Machine-learning estimates, not calculations

## zinc blende InP, Mg on the In site neighboring Te on the P site (Mg_In–Te_P)
ML-predicted HSE06 results
complex binding energy for Mg_In (q = -1) + Te_P (q = +1) -> (Mg_In-Te_P) (q = 0) (positive = bound): 0.52 eV

## BN (P63/mmc), Nb migration by the interstitial mechanism, hexagonal, charge +1
ML-r2SCAN results
migration barrier: 0.38 eV